GaPt₃Sr₂Ge₄ (P-4m2, tetragonal) by ML-r²SCAN → lowest plasma frequency 3.36 eV
Mg₂Au₃Sc₂ (C2/m, monoclinic) by ML-r²SCAN → lowest plasma frequency 3.22 eV
InAu₁₂Ag₃ (P4/mmm, tetragonal) by ML-r²SCAN → lowest plasma frequency 7.07 eV
Fe₆Ba₂P (R-3m, rhombohedral) by ML-r²SCAN → lowest plasma frequency 1.26 eV
Ni5Si2As (Cmme) by ML-r²SCAN → lowest plasma frequency 3.04 eV
Bi₈GaCa₄ (Pmm2, orthorhombic) by ML-r²SCAN+rVV10 → lowest plasma frequency 2.17 eV
AlPd₆Sc₂ (R-3m, rhombohedral) by ML-r²SCAN → lowest plasma frequency 3.73 eV
MnLiNa₂Se₄ (Fddd, orthorhombic) by ML-r²SCAN+rVV10 → lowest plasma frequency 0.70 eV
Fe₃Ca₄B₆ (C2/m, monoclinic) by ML-r²SCAN → lowest plasma frequency 0.70 eV
AuRh₂Fe₅ (I4/mmm, tetragonal) by ML-r²SCAN → lowest plasma frequency 5.20 eV
Ta₃Sc₁₁Mg₂As₁₄N₂ (R-3m, rhombohedral) by ML-r²SCAN → lowest plasma frequency 1.33 eV
V4CoC2Sb (P-6m2) by ML-r²SCAN → lowest plasma frequency 1.76 eV